According to ML-r2SCAN+U, Sn₇VO₁₆ in Cm, no. 8 has a spacing of the two lowest conduction bands in the spin channel of the CBM of 0.2 eV.